Surrogate-model predictions

formula	functional	remark	work of separation [J/m^2]
Fddd titanium disilicide (111) on top of Fm3̄m platinum (111)	ML-estimated r2SCAN+rVV10	-	4.4
Fddd titanium disilicide (010) on top of Fm3̄m yttrium monoselenide (100)	ML-estimated r2SCAN+rVV10	-	1.5
TiN(001) on Pd-ended PdCoO2(0001) (delafossite structure)	ML-estimated r2SCAN+rVV10	this method has passed no lab check, and failed one on pairs that react	3.1
P6₃/mmc titanium monoselenide (101̄0) on top of P6/mmm ThIr₅ (101̄0)	ML-estimated r2SCAN+rVV10	-	3
P6̄2m tantalum nitride (101̄0) on top of I4/mmm strontium peroxide (001)	ML-estimated r2SCAN+rVV10	this method failed a lab check: work of separation	4.7
Pnnm Zr₂Se (010) on top of P6₃/mmc ruthenium (0001)	ML-estimated r2SCAN+rVV10	-	3.8
Pm-3m HfRu(100) on Pa-3 CuS2(110)	ML-estimated r2SCAN+rVV10	-	5.1
I4̄2m copper cadmium tin sulfide (001) on top of I4̄2d CaGeN₂ (001)	ML-estimated r2SCAN+rVV10	-	1.2
P4/mmm titanium aluminide (101) on top of I4/mmm bismuth oxyselenide (112)	ML-estimated r2SCAN+rVV10	this method failed a lab check: work of separation	1.8
P-62m Pd2Ge(10-10) on P21/c MoO2(010)	ML-estimated r2SCAN+rVV10	-	1
P63/mmc Hf3Al3C5(0001) on P6/mmm HfB2(10-11)	ML-estimated r2SCAN+rVV10	-	3.1
I4/m Ti₅Se₄ (110) on top of P3̄m1 magnesium bromide (0001)	ML-estimated r2SCAN+rVV10	this method failed a lab check: work of separation	0.3
Pm3̄m SmRh (111) on top of P3̄m1 Li₂CeP₂ (0001)	ML-estimated r2SCAN+rVV10	this method failed a lab check: work of separation	1.8
P-6m2 NbN(10-11) on P63/mmc AuSn(0001)	ML-estimated r2SCAN+rVV10	-	2.8
R3̄m yttrium oxyfluoride (0001) on top of P3̄m1 erbium oxyselenide (011̄1)	ML-estimated r2SCAN+rVV10	-	0.6
C2/m Ni₃Sn₄ (001) on top of P3̄m1 palladium ditelluride (0001)	ML-estimated r2SCAN+rVV10	-	1.2
P4/mmm MnPt(001) on P6/mmm YCu5(10-10)	ML-estimated r2SCAN+rVV10	-	3.4
Pm3̄m PaIr₃ (111) on top of R3̄m PtTe (0001)	ML-estimated r2SCAN+rVV10	-	2.1
wurtzite-structured aluminum nitride (101̄0) covered by molybdenum (110)	ML-estimated r2SCAN+rVV10	this method failed its lab check	3.1
P4/mbm V₃B₂ (100) on top of Pm3̄m barium zirconate (100)	ML-estimated r2SCAN+rVV10	this method failed a lab check: work of separation	2.7
Fm3̄m nickel (111) on top of P6̄m2 zirconium monotelluride (101̄0)	ML-estimated r2SCAN+rVV10	-	1.7
Pm-3n Nb3Au(100) on P-3m1 Er2O2Se(01-11)	ML-estimated r2SCAN+rVV10	this method failed a lab check: work of separation	1.8
Pnma hafnium monosilicide (110) on top of Fd3̄m lanthanum zirconate (110)	ML-estimated r2SCAN+rVV10	this method failed a lab check: work of separation	1.2
C2/m barium bismuthate (010) on top of Fm3̄m magnesium oxide (100)	ML-estimated r2SCAN+rVV10	-	0.9